Estimates, from a fitted model

For each compound: ML-estimated refractive index; ML-estimated melting point [kelvin]; ML-estimated room-temperature thermal conductivity [W/(m K)]; ML-estimated highest phonon frequency [cm-1]
RbZnH2S2ClO6 = 1.61, 690, 1.14, 2021
SeBr2H10N2Cl6 = 1.76, 338, 0.84, 2468
Cs2As4Pt3O14 = 1.85, 1153, 3.09, 902
SrMg(SiS3)2 = 2.18, 1218, 1.38, 601
K3FeSn6N6 (space group P21/c) = 3.04, 1015, 3.22, 657
BeZn2F6 = 1.44, 1055, 4.54, 784
Mn0.931Ni0.049Fe0.01Sn0.97Sc0.04B2O6 = 1.84, 1546, 7.3, 1256
DyHO2 = 1.87, 1672, 3.39, 2262
Na2BH4BrO4 (space group P4/nmm) = 1.55, 752, 1.63, 3717
KTiAlO4 = 1.67, 1549, 2.70, 943
ZnTi(GeO3)3 = 1.90, 1546, 3.65, 932
CSCl2 = 1.79, 252, 2.13, 1366
Rb3Cd3AsCl12 = 1.68, 637, 0.476, 328
CsBTiO4 (space group Imma) = 1.90, 1322, 2.07, 1295
K2Ni2Te3O12 = 1.80, 1425, 3.33, 799
NaAlGeH2O5 = 1.58, 1093, 2.98, 2239
TiCu2O4 = 2.38, 1539, 3.55, 770
SrHg2S2Br2 = 2.21, 864, 0.427, 319
PH4Cl = 1.69, 286, 2.43, 2462
Ag2PdF4 = 1.87, 839, 1.09, 490
BaYb2CuS5 = 2.62, 1568, 1.14, 337
MgSrBaF6 = 1.45, 1304, 1.59, 505